Surrogate-model predictions

{"compound": "arsenic triselenide (010) on Cu2CdGeTe4(110)", "method": "ML-r2SCAN+rVV10", "ideal work of separation (W_sep) [J/m^2]": 0.41}
{"compound": "zirconium monotelluride (10-11) on LaMg(111)", "method": "ML-r2SCAN+rVV10", "ideal work of separation (W_sep) [J/m^2]": 1.86}
{"compound": "Co(0001) on SrF2(110) (fluorite structure)", "method": "ML-r2SCAN+rVV10", "remark": "this method failed a lab check: a work of adhesion's change between two substrates", "separation work [J/m^2]": 0.45}
{"compound": "ZrIr3(100) on SnF3(100)", "method": "ML-r2SCAN+rVV10", "remark": "this method failed a lab check: work of separation", "ideal work of separation (W_sep) [J/m^2]": 1.43}
{"compound": "BaAu2P4(001) on wurtzite copper(I) iodide (10-10)", "method": "ML-r2SCAN+rVV10", "ideal work of separation (W_sep) [J/m^2]": 0.56}
{"compound": "nickel(111) on Mo-ended dimolybdenum boride (001) (CuAl2 structure)", "method": "ML-r2SCAN+rVV10", "remark": "this method has passed no lab check, and failed one on pairs that react", "separation work [J/m^2]": 4.94}
{"compound": "Sr3As4(110) on BaHfN2(001)", "method": "ML-r2SCAN+rVV10", "ideal work of separation (W_sep) [J/m^2]": 0.89}
{"compound": "SrPd2(100) on magnesium(0001)", "method": "ML-r2SCAN+rVV10", "ideal work of separation (W_sep) [J/m^2]": 2.19}
{"compound": "Mo5Ge3(100) on ditantalum silicide (101)", "method": "ML-r2SCAN+rVV10", "ideal work of separation (W_sep) [J/m^2]": 3.25}
{"compound": "Ti2AlN(0001) on aluminum nitride (0001)A", "method": "ML-r2SCAN+rVV10", "remark": "this method failed a lab check: work of separation", "ideal work of separation (W_sep) [J/m^2]": 4.96}
{"compound": "scandium monogermanide (001) on diplatinum silicide (101)", "method": "ML-r2SCAN+rVV10", "ideal work of separation (W_sep) [J/m^2]": 2.7}
{"compound": "Pmmn Ag3Sn(100) on Pmmn Cu3Ge(100)", "method": "ML-r2SCAN+rVV10", "ideal work of separation (W_sep) [J/m^2]": 1.92}
{"compound": "copper diselenide (010) on tellurium trioxide (01-12)", "method": "ML-r2SCAN+rVV10", "remark": "this method failed a lab check: work of separation", "ideal work of separation (W_sep) [J/m^2]": 1.18}
{"compound": "lithium bromide (110) on gadolinium oxide (110)", "method": "ML-r2SCAN+rVV10", "ideal work of separation (W_sep) [J/m^2]": 0.88}
{"compound": "neodymium oxytelluride (103) on hexaindium heptasulfide (100)", "method": "ML-r2SCAN+rVV10", "ideal work of separation (W_sep) [J/m^2]": 0.9}
{"compound": "Pnma Co2Si(001) on P4132 Ta3Al2C(110)", "method": "ML-r2SCAN+rVV10", "ideal work of separation (W_sep) [J/m^2]": 4.98}